Approximate values from a learned model (not calculations):

Within ML-DFT-r2SCAN, the (001) surface of Nb5Mn3 (space group P4/mmm) is found to have an E_surf of 2.83 J/m2. Within ML-DFT-PBEsol, the (101) surface of SrAu9Zn2 (space group I41/amd) is found to have an E_surf of 0.96 J/m2. The (20-1) surface plane of monoclinic SnGeP2O8 (space group C2/m) was studied in ML-DFT-r2SCAN, where its E_surf equals 0.54 J/m2. Within ML-r2SCAN+rVV10, the (010) surface plane of monoclinic TaCs3Sb8 (space group C2) is found to have an E_surf of 0.20 J/m2. Within ML-DFT-r2SCAN, the (001) surface plane of triclinic V2CuO6 (space group P-1) is found to have an E_surf of 0.46 J/m2. Within ML-r2SCAN+rVV10, the (10-11) surface of Na3Sc3TiS8 (space group R-3m) is found to have an E_surf of 0.68 J/m2. The (01-13) surface plane of trigonal Ca2SrAs2 (space group P-3m1) was studied in ML-DFT-r2SCAN, where its E_surf equals 0.65 J/m2. Within ML-DFT-r2SCAN, the (11-21) surface plane of trigonal UHfNa4Cl4O5 (space group P-3) is found to have an E_surf of 0.35 J/m2. Within ML-DFT-r2SCAN, the (10-11) surface plane of rhombohedral Hf15YO12N13 (space group R3) is found to have an E_surf of 1.52 J/m2. The (010) surface plane of monoclinic C12H10B2N2O2 (space group P21/c) was studied in ML-DFT-r2SCAN, where its E_surf equals 0.07 J/m2. The (130) surface plane of orthorhombic Co2CaSbN (space group Cmcm) was studied in ML-DFT-PBEsol, where its E_surf equals 0.98 J/m2. Within ML-DFT-r2SCAN, the (22-1) surface of Y2Pt2Ga (space group Cm) is found to have an E_surf of 1.26 J/m2.